Pr2SbO5F in P2_1/c | ML-DFT-HSE06 (remark: 4f levels left out) | estimated band-gap energy 5.36 eV
CoPtPb2S4O16 in P-1 | ML-DFT-r2SCAN | me* 14.4 m₀
a-Si-Al-Sr-O (cation ratio Si:Al:Sr = 60:21:19) | ML-r2SCAN+rVV10 (remark: a learned potential made the glass) | E 69 GPa
CdGeN2 in Pna2_1, praseodymium atom occupying a cadmium lattice site (Pr_Cd) | ML-r2SCAN with HSE06 band edges (remark: further charges may be stable; 4f levels left out) | trap level Et − Ev (0/+) 2.21 eV
Be3Pb gate electrode on alumina | ML-DFT-r2SCAN (remark: a learned potential made the glass; this method failed a lab check) | effective work function 3.68 eV
IrAgIn2 in P4_2/mnm | ML-DFT-r2SCAN | G 42.2 GPa
β-AlGaO3/β-Ga2O3 heterojunction on β-Al0.25Ga1.75O3(001) | an ML model of a dielectric-dependent hybrid with spin–orbit coupling (remark: this method failed a lab check) | valence band offset (β-AlGaO3 relative to β-Ga2O3) -0.10 eV
BaSm2CoO5 in Pnma | ML-DFT-HSE06 (remark: 4f levels left out) | estimated band-gap energy 3.68 eV
TlCd2Br5 in P21/m | ML-r2SCAN+rVV10 | hole eff. mass 1.83 m₀
Ba3Y4O9 in R3 | ML-DFT-r2SCAN | formation energy -3.48 eV/atom
Na2SbPS4 in P1, neutral vacancy on the sulfur sublattice (V_S), μ_S at the S-rich limit | ML-r2SCAN+rVV10 | E_f 1.34 eV
Sc4Mn2Ge5 in P2/m | ML-DFT-r2SCAN | ħω_p 2.81 eV
SrBiAl3O7 in Cmm2 | ML-DFT-r2SCAN | static εr 11.9
Na2CrMoO4 in P2/m | ML-r2SCAN+U | hole eff. mass 3.3 m₀
TlNa2SbSe4 in I-42m | ML-r2SCAN+rVV10 | me* 0.62 m₀
HgCdS2 in Pmn21, Pt on Hg's site, in the growth that favours it most | ML-r2SCAN+rVV10 with HSE06 band edges (remark: further charges may be stable) | midgap formation energy 1.59 eV
Zr8TiV14Sb9 in P3m1 | ML-DFT-r2SCAN | estimated band-gap energy 0.00 eV
Pm-3m CuAu3(100)/Imm2 copper germanium telluride (010) interface | ML-r2SCAN+rVV10 (remark: this method failed a lab check) | interfacial work of separation 1.33 J m-2
Lu3Y gate electrode on hafnium oxide | ML-DFT-r2SCAN (remark: a learned potential made the glass) | unrelaxed work of separation 4.24 J m-2
C9H5N3S in P-1 | ML-r2SCAN+rVV10 | me* 4.5 m₀
largely disordered CuTc gate electrode on zirconia, with 4.5 interfacial O atoms per nm² | ML-DFT-r2SCAN (remark: a learned potential made the glass) | unrelaxed work of separation 2.71 J m-2
a-Hf-Zn-La-O (cation ratio Hf:Zn:La = 79:16:5) | ML-r2SCAN with HSE06's shift (remark: a learned potential made the glass; this method failed a lab check) | estimated Tauc-plot optical bandgap 5.32 eV
iridium oxide/InAlAs2(110) interface | ML-DFT-r2SCAN | energy per unit interface area -4.03 J m-2
Cd3WN4 in Pmn2_1, neutral vacancy on the nitrogen sublattice (V_N), μ_N at the N-rich limit | ML-DFT-r2SCAN | E_f 1.81 eV
HfO2 in Pnma, selenium atom occupying an oxygen lattice site (Se_O), at the allowed chemical potentials that minimize its formation energy | ML-r2SCAN with HSE06 band edges (remark: further charges may be stable) | midgap formation energy 3.52 eV
TiPt3/InGaP2(001) interface | ML-r2SCAN with HSE06 band edges (remark: this method failed a lab check) | Ec − EF at the interface 0.83 eV
amorphous Ge57Al43 oxide | ML-r2SCAN with HSE06's shift (remark: a learned potential made the glass; this method failed a lab check) | estimated Tauc-plot optical bandgap 4.48 eV
amorphous As5Ge14Al4Te77 | ML-DFT-HSE06 (remark: a learned potential made the glass) | estimated electronic gap not counting tail states 1.27 eV
SbO2(22-1) surface in C2/c, from the bulk band edges | ML-DFT-HSE06 | VBM depth below vacuum 7.56 eV
C10H21NO3 in P21, (201) surface, from the bulk band edges | ML-DFT-HSE06 | VBM depth below vacuum 6.50 eV
MgZrN2 in R-3m, manganese atom occupying a zirconium lattice site (Mn_Zr) | ML-DD-RSH-CAM (remark: further charges may be stable) | trap level Et − Ev (0/+) 0.18 eV
LaCoSeO6 in P312 | ML-r2SCAN+U | me* 2.06 m₀